# Machine-learning estimates for possibly hypothetical materials (not simulated directly)

Q: What does ML-DD-RSH-CAM give for $\mathrm{Os_{Ga}}$ in AlGaAg$_{2}$Se$_{4}$ (I-4) (remark: further charges may be stable)?
A: The transition level above valence band (+1/0) is 1.09 eV.

Task: estimate the ML-r2SCAN meta-GGA result for Mg$_{2}$Si$_{2}$As$_{3}$P(101) surface (C2) (from the bulk band edges).
Answer: ionization potential 5.40 eV

Q: What does ML-DFT (PBEsol) give for the (101) surface of Zr2Pd3Hg (P4mm)?
A: The surface energy is 1.82 J/m².

Task: estimate the ML-r2SCAN and PBEsol+U result for Ba$_{6}$CoC$_{2}$N$_{7}$ (P2$_{1}$2$_{1}$2).
Answer: static dielectric constant 21.1

Task: estimate the ML-r2SCAN+rVV10 result for non-crystalline S$_{0.53}$Te$_{0.31}$In$_{0.11}$Ag$_{0.05}$ (remark: a learned potential made the glass).
Answer: Young's modulus 24.2 GPa

Q: What does ML-r2SCAN+U give for Nd8MnGa7O24 (P-1) (remark: without LO-TO splitting)?
A: The highest zone-center phonon frequency is 702 cm⁻¹.

Task: estimate the ML-r2SCAN+rVV10 result for Na2USe3 (C2/m).
Answer: estimated band gap 0.53 eV

Q: What does ML-r2SCAN meta-GGA give for TiY$_{2}$O$_{5}$(012) surface (Pnma)?
A: The surface energy is 1.07 J/m².

Task: estimate the ML-r2SCAN+rVV10 result for the TaTe$_{4}$I homobilayer (remark: this method failed a lab check).
Answer: work of separation 0.289 J/m²

Q: What does ML-r2SCAN meta-GGA give for a-SiO$_{2}$/a-HfO$_{2}$ (oxide layer: 75% Ti + 25% Po) (remark: a learned potential made the glass; this method failed a lab check; the HfO2 is largely crystalline)?
A: The threshold shift is -0.568 V.

Task: estimate the ML-r2SCAN meta-GGA result for AuRhY$_{2}$ (Amm2).
Answer: bulk modulus 95 GPa

Q: What does ML-r2SCAN meta-GGA give for Ca$_{3}$SeO$_{6}$ (R-3) (remark: without LO-TO splitting)?
A: The highest zone-center phonon frequency is 720 cm⁻¹.

Q: What does ML-DFT (PBEsol) give for AlPd$_{2}$Ba (R-3m)?
A: The resistivity at 300 K is 15.9 μΩ cm.

Task: estimate the ML-r2SCAN+rVV10, quasi-harmonic to first order result for Mg2SiS4 (Pnma).
Answer: mean linear thermal expansion at 300 K by r2SCAN 10.9 10⁻⁶/K

Q: What does ML-r2SCAN meta-GGA give for non-crystalline Fe$_{0.49}$P$_{0.21}$N$_{0.2}$B$_{0.1}$ (remark: a learned potential made the glass)?
A: The density is 5.76 g/cm³.

Task: estimate the ML-r2SCAN with HSE06's shift result for non-crystalline Zr$_{0.51}$Lu$_{0.23}$Si$_{0.2}$Hf$_{0.06}$O$_{1.89}$ (remark: a learned potential made the glass; this method failed a lab check).
Answer: estimated Tauc gap 5.34 eV